a-Al₀.₆Am₀.₄O₁.₅ deposited on gallium nitride / ML-r²SCAN with hybrid band edges (remark: a learned potential made the glass; this method failed a lab check) / electron tunneling barrier 2.0 eV
amorphous Zn0.7Dy0.3O0.84N0.21 on InP / ML-r²SCAN with hybrid band edges (remark: a learned potential made the glass; this method failed a lab check; 4f levels left out) / electron tunneling barrier 0.7 eV
a-Zn₀.₉Hf₀.₁O₂.₄ deposited on gallium nitride / ML-r²SCAN with hybrid band edges (remark: a learned potential made the glass; this method failed a lab check) / electron tunneling barrier 1.0 eV
a-Hf₀.₉Si₀.₁O₂ deposited on indium phosphide / ML-r²SCAN with hybrid band edges (remark: a learned potential made the glass; this method failed a lab check) / electron tunneling barrier 2.8 eV
a-Sc₀.₇Hf₀.₃O₁.₄₁N₀.₁₆ deposited on 4H-SiC / ML-r²SCAN with hybrid band edges (remark: a learned potential made the glass; this method failed a lab check) / electron tunneling barrier 0.5 eV
amorphous Al0.7Ta0.3O1.54N0.17 on monolayer MoTe2 / ML-r²SCAN with hybrid band edges (remark: a learned potential made the glass; this method failed a lab check) / electron tunneling barrier 1.1 eV
amorphous Ca0.7Ga0.3O0.99N0.11 on GaN / ML-r²SCAN with hybrid band edges (remark: a learned potential made the glass; this method failed a lab check) / electron tunneling barrier 0.8 eV
a-Si₂Tb₂O₇ deposited on 4H-SiC / ML-r²SCAN with hybrid band edges (remark: a learned potential made the glass; this method failed a lab check; 4f levels left out) / electron tunneling barrier 1.6 eV
amorphous Be0.5Ho0.5O0.76N0.33 on Si / ML-r²SCAN with hybrid band edges (remark: a learned potential made the glass; this method failed a lab check; 4f levels left out) / electron tunneling barrier 1.6 eV
amorphous Ge0.6Ti0.4O2 on GaN / ML-r²SCAN with hybrid band edges (remark: a learned potential made the glass; this method failed a lab check) / electron tunneling barrier 1.3 eV
a-TiO₂ deposited on Si₃Ge / ML-r²SCAN with hybrid band edges (remark: a learned potential made the glass; this method failed a lab check) / electron tunneling barrier 0.3 eV
a-La₀.₇Y₀.₃O₁.₂₉N₀.₁₄ deposited on 4H-SiC / ML-r²SCAN with hybrid band edges (remark: a learned potential made the glass; this method failed a lab check) / electron tunneling barrier 0.0 eV
amorphous Ta0.9Lu0.1O2.4 on Si / ML-r²SCAN with hybrid band edges (remark: a learned potential made the glass; this method failed a lab check) / electron tunneling barrier 0.7 eV
a-Pr₀.₇Ba₀.₃O₀.₈₂N₀.₃₅ deposited on gallium nitride / ML-r²SCAN with hybrid band edges (remark: a learned potential made the glass; this method failed a lab check; 4f levels left out) / electron tunneling barrier 0.2 eV
a-AlScO₃ deposited on silicon / ML-r²SCAN with hybrid band edges (remark: a learned potential made the glass; this method failed a lab check) / electron tunneling barrier 1.7 eV
amorphous HfMgO3 on Ga2AsSb / ML-r²SCAN with hybrid band edges (remark: a learned potential made the glass; this method failed a lab check) / electron tunneling barrier 2.6 eV
a-AlO₁.₂₉N₀.₁₄ deposited on InGaSb₂ / ML-r²SCAN with hybrid band edges (remark: a learned potential made the glass; this method failed a lab check) / electron tunneling barrier 2.9 eV
amorphous Hf0.9Ga0.1O1.19N0.51 on 4H-SiC / ML-r²SCAN with hybrid band edges (remark: a learned potential made the glass; this method failed a lab check) / electron tunneling barrier 0.2 eV
amorphous B0.8Sc0.2O1.5 on GaSb / ML-r²SCAN with hybrid band edges (remark: a learned potential made the glass; this method failed a lab check) / electron tunneling barrier 3.7 eV
a-Si₀.₉Al₀.₁O₀.₄₃N₁.₀₁ deposited on 4H-SiC / ML-r²SCAN with hybrid band edges (remark: a learned potential made the glass; this method failed a lab check) / electron tunneling barrier 1.8 eV
a-La₀.₈Si₀.₂O₁.₆ deposited on Ge₇Sn / ML-r²SCAN with hybrid band edges (remark: a learned potential made the glass; this method failed a lab check) / electron tunneling barrier 3.5 eV
a-Sr₀.₇Zr₀.₃O₁.₃ deposited on gallium nitride / ML-r²SCAN with hybrid band edges (remark: a learned potential made the glass; this method failed a lab check) / electron tunneling barrier 1.5 eV
a-La₀.₇Si₀.₃O₁.₆₅ deposited on gallium arsenide / ML-r²SCAN with hybrid band edges, after melting in r²SCAN (remark: this method failed a lab check) / electron tunneling barrier 2.5 eV
a-Si₀.₆Ca₀.₄O₁.₆ deposited on InGaSb₂ / ML-r²SCAN with hybrid band edges (remark: a learned potential made the glass; this method failed a lab check) / electron tunneling barrier 3.8 eV
a-Y₀.₈Sr₀.₂O₁.₄ deposited on 4H-SiC / ML-r²SCAN with hybrid band edges (remark: a learned potential made the glass; this method failed a lab check) / electron tunneling barrier -0.2 eV
a-Si₀.₉Ba₀.₁O₁.₉ deposited on 1L tungsten disulfide / ML-r²SCAN with hybrid band edges (remark: a learned potential made the glass; this method failed a lab check) / electron tunneling barrier 2.5 eV
a-Tb₀.₇La₀.₃O₁.₀₉N₀.₂₇ deposited on gallium nitride / ML-r²SCAN with hybrid band edges (remark: a learned potential made the glass; this method failed a lab check; 4f levels left out) / electron tunneling barrier 1.0 eV
a-Sn₀.₆Ta₀.₄O₂.₂ deposited on gallium nitride / ML-r²SCAN with hybrid band edges (remark: a learned potential made the glass; this method failed a lab check) / electron tunneling barrier 0.0 eV
a-LuTbO₃ deposited on indium phosphide / ML-r²SCAN with hybrid band edges (remark: a learned potential made the glass; this method failed a lab check; 4f levels left out) / electron tunneling barrier 2.3 eV
a-Ho₀.₆Dy₀.₄O₁.₅ deposited on gallium nitride / ML-r²SCAN with hybrid band edges (remark: a learned potential made the glass; this method failed a lab check; 4f levels left out) / electron tunneling barrier 1.3 eV
a-Ba₀.₉Al₀.₁O₁.₀₅ deposited on gallium nitride / ML-r²SCAN with hybrid band edges (remark: a learned potential made the glass; this method failed a lab check) / electron tunneling barrier 0.9 eV
a-Nb₀.₈Ca₀.₂O₂.₂ deposited on SiGe / ML-r²SCAN with hybrid band edges (remark: a learned potential made the glass; this method failed a lab check) / electron tunneling barrier 0.7 eV